# Approximate values from a learned model for known or invented materials (not first-principles results)

We ran ML-HSE06 on amorphous silicon titanium aluminum oxynitride (Si0.69Ti0.24Al0.07O1.454N0.341) (remark: a learned potential made the glass) and found that its estimated gap with tail states is 3.3 eV.
When a-As0.56Se0.44 is calculated with ML-r2SCAN+D3 (remark: a learned potential made the glass), the estimated gap without tail states is 1.6 eV.
When amorphous Ge29Ga17S39Se15 is calculated with ML-HSE06 (remark: a learned potential made the glass), the estimated gap without tail states is 2.3 eV.
When amorphous S33Si9Te55Se3 is calculated with ML-r2SCAN+D3 (remark: a learned potential made the glass), the estimated gap without tail states is 1.2 eV.
When amorphous Si0.91Ta0.05Al0.04Ox is calculated with ML-HSE06 (remark: a learned potential made the glass), the estimated gap with tail states is 5.9 eV.
When amorphous aluminum silicon lanthanum oxynitride (Al0.51Si0.33La0.16O1.19N0.316) is calculated with ML-HSE06 (remark: a learned potential made the glass), the estimated gap with tail states is 4.4 eV.
We ran ML-HSE06 on amorphous As58S28Se14 (remark: a learned potential made the glass) and found that its estimated gap without tail states is 2.2 eV.
We ran ML-r2SCAN+D3 on a-As0.41Te0.37Ge0.18Se0.04 (remark: a learned potential made the glass) and found that its estimated gap without tail states is 1.1 eV.
We ran ML-r2SCAN on amorphous magnesium yttrium strontium oxynitride (Mg0.44Y0.35Sr0.21O0.855N0.214) (remark: a learned potential made the glass) and found that its estimated gap with tail states is 2.4 eV.
We ran ML-r2SCAN+D3 on a-S0.5As0.29Ge0.11Si0.1 (remark: a learned potential made the glass) and found that its estimated gap without tail states is 2.0 eV.
We ran ML-r2SCAN on amorphous Si55Al42Sr3 oxynitride with 23% N (remark: a learned potential made the glass) and found that its estimated gap with tail states is 3.7 eV.
When a-Te0.78Sc0.22O1.89 is calculated with ML-HSE06 (remark: a learned potential made the glass), the estimated gap with tail states is 3.5 eV.
When a-Si0.82Ge0.13Ga0.05 is calculated with ML-r2SCAN+D3 (remark: a learned potential made the glass), the estimated gap without tail states is 1.7 eV.
When a-Te0.84Sc0.16O1.92 is calculated with ML-HSE06 (remark: a learned potential made the glass), the estimated gap with tail states is 3.5 eV.
When amorphous Sb68Y16Ti9Al7 oxynitride with 33% N is calculated with ML-r2SCAN (remark: a learned potential made the glass), the estimated gap with tail states is 2.1 eV.
When amorphous Si68Sr32 oxide is calculated with ML-HSE06 (remark: a learned potential made the glass), the estimated gap with tail states is 5.4 eV.
When amorphous As37Sb28Se35 is calculated with ML-r2SCAN+D3 (remark: a learned potential made the glass), the estimated gap without tail states is 1.3 eV.
When amorphous Si61Al28La11 oxynitride with 16% N is calculated with ML-HSE06 (remark: a learned potential made the glass), the estimated gap with tail states is 4.7 eV.
When a-Si0.86Y0.14O1.93 is calculated with ML-r2SCAN (remark: a learned potential made the glass), the estimated gap with tail states is 4.9 eV.
We ran ML-HSE06 on amorphous silicon aluminum scandium oxynitride (Si0.47Al0.4Sc0.13O0.96N0.517) (remark: a learned potential made the glass) and found that its estimated gap with tail states is 4.2 eV.
We ran ML-HSE06 on a-Si0.84Sc0.16O1.92 (remark: a learned potential made the glass) and found that its estimated gap with tail states is 5.9 eV.
We ran ML-HSE06 on amorphous silicon yttrium titanium oxynitride (Si0.75Y0.18Ti0.07O1.461N0.299) (remark: a learned potential made the glass) and found that its estimated gap with tail states is 3.9 eV.
When a-Se0.48Te0.28Si0.16Ge0.08 is calculated with ML-r2SCAN+D3 (remark: a learned potential made the glass), the estimated gap without tail states is 1.5 eV.
When a-Si0.89Sr0.11O1.89 is calculated with ML-HSE06 (remark: a learned potential made the glass), the estimated gap with tail states is 5.6 eV.